ML estimates for materials that may not exist (not simulated directly):

Calculations on amorphous cobalt-aluminum-boron-hydrogen (25 at.% Co, 8 at.% Al, 15 at.% B and 52 at.% H, density 2.002 g/cm³) with ML-r2SCAN (remark: a learned potential made the glass) yield a static dielectric constant of 12. With ML-r²SCANh, we obtain for Mo2P3 (C2/m) a formation energy from the elements of -0.6 eV atom⁻¹. With an ML model of a dielectric-dependent hybrid with spin–orbit coupling, we obtain for LaAlO3/CaTiO3, (001) orientation, at the in-plane lattice constant of BaTiO3 (remark: this method failed a lab check) a conduction-band offset (CaTiO3 minus LaAlO3) of -1.5 eV. With ML-r²SCAN+rVV10 with HSE06 band edges, we obtain for a cubic YH2(110) contact on cubic BP(110) (remark: this method failed a lab check) a Schottky barrier Φ_n of 1.0 eV. Calculations on a neutral Li vacancy in Li3RhGa2S6 (I-4) (Li-rich) with ML-r2SCAN yield a defect formation enthalpy ΔH_f of 3.1 eV. Calculations on Li on Mg's site in MgZnTeSe (R3m) with ML-HSE06 (remark: further charges may be stable) yield an E(0/-) - E_VBM of 0.1 eV. With ML-r2SCAN, we obtain for Cs2KVAs2O6F6 (R-3m) a predicted bandgap energy of 2.7 eV. With ML-r2SCAN, we obtain for the (100) surface plane of Ti6O7 (C2/m) an electron work function of 2.8 eV. With ML-r²SCAN+rVV10 with HSE06 band edges, we obtain for a cubic CoSi(100) contact on rhombohedral Bi2GeTe4(0001) (remark: this method failed a lab check) a Schottky barrier Φ_n of -0.4 eV. Calculations on InGeAsS (P6_3mc) with ML-r²SCAN+rVV10 yield a hole mass of 0.4 m0. With ML-r2SCAN, we obtain for the (310) surface plane of MoGa4 (Im-3m) an electron work function of 4.1 eV. With ML-r²SCAN with HSE06 band edges, we obtain for Li_{Ge} in CGeO4 (Cmmm) (at the chemical potential limit most favorable to the defect) (remark: further charges may be stable) a defect formation energy with E_F halfway between the VBM and CBM of 2.5 eV. With ML-r²SCAN+rVV10, we obtain for double-layer CaBi2O4 (remark: this method failed a lab check) a work of separation of 0.36 J/m2. Calculations on amorphous In40Ag5Se55 with ML-r²SCAN with HSE06's shift (remark: a learned potential made the glass; this method failed a lab check) yield a predicted Tauc bandgap E_g of 1.0 eV. Calculations on orthorhombic ZnGeN2(010) on top of cubic ZnTe(110) with ML-r²SCAN+rVV10 with HSE06 band edges yield a valence-band offset (ZnGeN2 minus ZnTe) of -1.4 eV. Calculations on WCoGeO4 (P4_122) (T = 300 K) with ML-r²SCAN+U yield a lattice thermal conductivity κ_l in the absence of isotopic disorder of 3 W/mK. Calculations on In0.25Ga0.75As0.8125Sb0.1875/AlSb, (001) orientation, at the in-plane lattice constant of GaSb with ML-HSE06 with spin–orbit coupling (remark: this method failed a lab check) yield a conduction-band offset (AlSb minus In0.25Ga0.75As0.8125Sb0.1875) of 1.2 eV. Calculations on ML GaTe supported on Ti(0001) with ML-r²SCAN+rVV10 with HSE06 band edges (remark: this method failed a lab check) yield a Schottky barrier Φ_n of 0.7 eV. Calculations on amorphous Ti76B24 oxide with ML-r²SCAN with HSE06's shift (remark: a learned potential made the glass; this method failed a lab check) yield a predicted Tauc bandgap E_g of 4.1 eV. With ML-r2SCAN, we obtain for NaSr3SbO6 (R-3c) a static dielectric constant of 12. With ML-r²SCAN+rVV10, we obtain for ML α-In2Se3 (tetrahedral In down) supported on ZrN(100) an unrelaxed interfacial cleavage energy of 1.6 J/m2. Calculations on K4Cu2Te2S (I-42m) with ML-r2SCAN yield an ε_inf of 4.4. With ML-PBEsol, we obtain for the (112) surface plane of Hf2PdAs3 (P-4m2) a γ_surf of 1.2 J/m2. Calculations on W_{Ta} in BiTaO4 (Pnna) with ML-DD-RSH-CAM (remark: further charges may be stable) yield an E(+/0) - E_VBM of 3.8 eV.